* Cu2SrSiS4 [I-42m]: ML-G0W0 with spin-orbit coupling predicted band gap 2.4 eV
* Ba10Ta2V9O34 [Imm2]: an ML model of an optimally tuned hybrid with spin-orbit coupling predicted band gap 1.8 eV
* Ag5Cs5I6Br4 [I4/mcm]: ML-HSE06 predicted band gap 3.2 eV
* MgCd2Se2S [Cmc21]: ML-HSE06 predicted band gap 2.5 eV
* CdMgSeS [R3m]: ML-HSE06+D3 predicted band gap 2.3 eV
* MgMn2P2O8 [P21/c]: ML-GW (G₀W₀@r2SCAN) predicted band gap 6.2 eV
* As16Se6S9O9 [P1]: ML-DD-r2SCANH with spin-orbit coupling predicted band gap 2.1 eV
* Pb3Hf2GeO12 [Pc]: ML-HSE06 predicted band gap 1.9 eV
* Mn15MoO48Cl16 [Pm]: ML-HSE06+D3 predicted band gap 1.5 eV
* VBiSrO5 [P-1]: ML-HSE06 predicted band gap 4.2 eV
* RhICl2 [C2/m]: ML-HSE06 predicted band gap 2.4 eV
* BiNiZr [F-43m]: ML-G0W0 with spin-orbit coupling predicted band gap 0.4 eV
* TiAlS3 [Cmc21]: ML-HSE06+D3 predicted band gap 1.6 eV
* Re4Ca11Te24 [I41]: ML-HSE06 predicted band gap 0.2 eV
* ZrScAcBaO6 [C2/m]: ML-HSE06 predicted band gap 5.2 eV
* CuHfS6 [Pm]: ML-HSE06+D3 predicted band gap 0.6 eV